Estimates for ideal, clean interfaces

| compound | method | work of separation W<sub>sep</sub> [J m-2] |
|---|---|---|
| Ir (100) (Fm-3m)/Ta (111) (Im-3m) | surrogate r2SCAN+rVV10 | 6.22 |
| I4/mcm Mo2B(211) on P63/mmc Os(0001) | surrogate r2SCAN+rVV10 | 5.68 |
| Im-3m Na(111) on Pm-3m Ti3AlN(110) | surrogate r2SCAN+rVV10 | 1.17 |
| V<sub>6</sub>Si<sub>5</sub> (011) (Ibam)/LaRh<sub>2</sub> (110) (Fd-3m) | surrogate r2SCAN+rVV10 | 3.73 |
| AlN (10-10) (P6<sub>3</sub>mc)/ZnRh<sub>2</sub>O<sub>4</sub> (100) (Fd-3m) | surrogate r2SCAN+rVV10 | 2.54 |
| PtGe<sub>2</sub> (101) (Pnnm)/NdSb (100) (Fm-3m) | surrogate r2SCAN+rVV10 | 1.68 |
| Pnma SrNbO3(100) on Fm-3m Rh(110) | surrogate r2SCAN+rVV10 | 3.08 |
| Pm-3n V3Sb(100) on I4/m Ta4N5(001) | surrogate r2SCAN+rVV10 | 3.21 |